A fitted model's guesses for possibly hypothetical materials (not calculations).

Crystal & Space group & Functional & Remark & Highest zone-center phonon [cm-1] \\
\hline
orthorhombic BaTh4Cu3O12 & Cmcm & ML-r2SCAN+rVV10 & without LO-TO splitting & 689 \\
KMnCl4 & P21/c & ML-r2SCAN+U & without LO-TO splitting & 363 \\
CsTa4TiO9 & P-4 & ML-HSEsol & without LO-TO splitting & 806 \\
monoclinic ErZn$_{4}$I$_{10}$Cl$_{4}$ & C2 & ML-r2SCAN+rVV10 & without LO-TO splitting & 282 \\
orthorhombic ZnSi$_{4}$H$_{2}$PtO$_{9}$ & Amm2 & ML-r2SCANh & without LO-TO splitting & 2591 \\
tetragonal AgCuAl$_{2}$S$_{4}$ & I-4 & ML-r2SCAN+rVV10 & without LO-TO splitting & 455 \\
Zr4C & Cmce & ML-r²SCAN & without LO-TO splitting & 549 \\
orthorhombic In$_{5}$Ga$_{3}$B$_{3}$OsO$_{18}$ & Pmn2$_{1}$ & ML-r²SCAN & without LO-TO splitting & 1120 \\
orthorhombic Cd$_{2}$PCl & Pna2$_{1}$ & ML-r2SCAN+rVV10 & without LO-TO splitting & 370 \\
NiNb2O6 & C2/c & ML-r²SCAN & without LO-TO splitting & 890 \\
Y2Ce2O7 & Fd-3m & ML-r2SCAN+rVV10 & without LO-TO splitting & 656 \\
tetragonal Ag$_{2}$RuBr$_{4}$Cl$_{2}$ & P4mm & ML-r2SCAN+rVV10 & without LO-TO splitting & 314 \\
triclinic RbCaP3O9 & P-1 & ML-r²SCAN & without LO-TO splitting & 1307 \\
monoclinic NaLaW$_{2}$O$_{8}$ (sodium lanthanum tungstate) & C2/m & ML-r²SCAN & without LO-TO splitting & 935 \\
triclinic SrAg$_{2}$GeTe$_{3}$Se & P1 & ML-r2SCAN+rVV10 & without LO-TO splitting & 257 \\
hexagonal MgGa$_{2}$CuRh & P-6 & ML-r²SCAN & without LO-TO splitting & 279 \\